Properties predicted by machine learning for real and hypothetical materials

Within ML-DFT (LDA), Sr₁₀Al₃In₅Ga₁₈ in P4/mmm, tetragonal is found to have a bulk modulus of 49.1 GPa.
Within ML-r2SCAN+rVV10, Mn₃GaCu₃BF₁₆ in Cmmm, orthorhombic is found to have a bulk modulus of 74 GPa.
Within ML-DFT-r2SCAN, CrOs2Rh2 in R-3m is found to have a bulk modulus of 288 GPa.
Er₅S₇ in C2/m, monoclinic was studied in ML-DFT (LDA), where its bulk modulus equals 96 GPa.
BiCu₃SnS₄ in Pbca, orthorhombic was studied in ML-DFT-r2SCAN, where its bulk modulus equals 58 GPa.
Sr₄Ca₂Ti₃O₁₂ in I4/mmm, tetragonal was studied in ML-r2SCAN+U, where its bulk modulus equals 146 GPa.
Within ML-DFT-r2SCAN, TiPd₂O₄ in I4₁/a, tetragonal is found to have a bulk modulus of 197 GPa.
Within ML-DFT-r2SCAN, Fe2TaAlV8 in P6/mmm is found to have a bulk modulus of 174 GPa.